F6MoS4Se4 [No. 92]
functional: ML-r²SCAN+U+rVV10
estimated bandgap: 1.43 eV

a-Ta0.38Al0.33Ti0.29O2.02
functional: ML-r²SCAN+rVV10
remark: a learned potential made the glass
ρ: 5.54 g/cm3

Co6Hf2Mg4O21Ti [No. 160]
functional: ML-r²SCAN+U
effective mass of holes: 8.2 m_e

ordered Sr0.5Ca0.5Tl2TeS [No. 25]
functional: ML-r²SCAN+rVV10
effective mass of holes: 0.317 m_e

BaCaAl [I4mm]
functional: ML-r2SCAN meta-GGA
room-temperature resistivity: 51 μΩ-cm

C22H32S2O5 [No. 1]
functional: ML-r²SCAN+rVV10
formation energy from the elements: -0.21 eV/atom

(111)-oriented MgPt6Sc surface [No. 123]
functional: ML-r2SCAN meta-GGA
work function φ: 4.56 eV

Ag2ZnGeTe4 [Pc]
functional: ML-r2SCAN meta-GGA
shear modulus G: 16.4 GPa

AlAs0.8125P0.1875/In0.625Al0.25Ga0.125P on GaAs(001)
functional: ML-HSE06+SOC
remark: this method failed a lab check
VBM of the first layer relative to the second layer: -0.05 eV

PmUSn3 [P4/mmm]
functional: ML-r2SCAN meta-GGA
bulk modulus B0: 66 GPa

amorphous Si74Al14Zr12 oxynitride with 32% N
functional: ML-r²SCAN+rVV10
remark: a learned potential made the glass
Young's modulus: 127 GPa

F8SnY2 [No. 12]
functional: ML-r2SCAN meta-GGA
effective mass of holes: 4.1 m_e

Cs2Na2PaSe4 [No. 12]
functional: ML-HSE06 hybrid DFT
estimated bandgap: 2.40 eV

Au4BiY [No. 216]
functional: ML-r2SCAN meta-GGA
formation energy from the elements: -0.41 eV/atom

SSe3Sn3 [No. 11], at 300 K
functional: ML-r²SCAN+rVV10
isotopically pure lattice thermal conductivity: 0.92 W/(m·K)

Nb4VCo3N [P3m1]
functional: ML-r2SCAN meta-GGA
bulk modulus B0: 212 GPa

Ga (010)/orthorhombic perovskite-structured CaZrO3 (001)
functional: ML-r²SCAN+rVV10 with HSE06 band edges
ΦBn: 1.61 eV

(001)-oriented BaCdI4 surface [No. 13]
functional: ML-r²SCAN+rVV10
IP: 6.66 eV

NiP2 [Fm-3m], Ni and P on each other's sites, charge: 0
functional: ML-r2SCAN meta-GGA
formation energy of a close antisite pair: 2.82 eV

ZrGa2 on ZnSe(110)
functional: ML-r2SCAN meta-GGA
specific interface energy γi: 0.55 J m-2

CdMg2Se3 [No. 9], nitrogen atom occupying a selenium lattice site, in the growth that favours it most
functional: ML-r²SCAN+rVV10 with HSE06 band edges
remark: further charges may be stable
ΔHf (EF = E_VBM + Eg/2): 2.20 eV

K (110)/rock salt-structured LiF (110)
functional: ML-r²SCAN+rVV10
remark: this method failed a lab check
ideal work of separation: 0.22 J m-2

amorphous aluminum boron silicon oxynitride (B/(Al+B+Si) = 0.26, Si/(Al+B+Si) = 0.19, N/(N+O) = 0.1)
functional: ML-r2SCAN meta-GGA
remark: a learned potential made the glass
static dielectric constant ε0: 6.50

junction between BaxSr1−xTiO3 (x = 0.5) and KNbO3, coherently strained to (001)-oriented AgNbO3
functional: an ML model of a dielectric-dependent hybrid+SOC
remark: this method failed a lab check
CBM of the second layer relative to the first layer: -0.61 eV